Estimates, from a fitted model

compound | ML-estimated volume per atom [Å³]
K4Rb2YBr3F24: 17.09
ZnH8Pb4SIO: 17.51
ZrC6H18P2F4: 10.21
Al0.95Ga0.05N: 10.50
Cd2InW: 19.58
Ca5La19P12: 28.6
VAgS2: 17.02
SnMo6PbO16: 12.03
C4H6PN2ICl6: 17.50
Si3Bi3O10F (P2_1/c): 13.59
Ba4CaRu3O12: 14.48
PH6AuC2S2Se2 (P-1): 15.68
Rb5Ga3Se7: 32.3
Eu2Cu2HgS9: 20.8
CsPr0.9Yb0.1Te3Zn: 36.9
K6PO5Cl: 20.4
Eu3Sb2S4F4 (I4/mmm): 20.1
KLa2CuS4: 25.1
CaNaAl2F9: 12.16
ZrP2H4O9: 11.18
Cs5Ti6AuS27: 25.9
Sm3NbO7: 13.92
SiH14C6S2F4: 10.61
La2Mn2Pb2O: 23.4
H15CoCl3N5: 9.79
Cs3Ag2Bi5O10: 20.8
GaZnCCl4O: 24.8
ScInCl6 (R-3): 26.3
Cs2Hf3OF12: 15.52
SrSn3: 28.2
YSi2Ni10 (P4/nmm): 12.10
K2PbO2: 22.4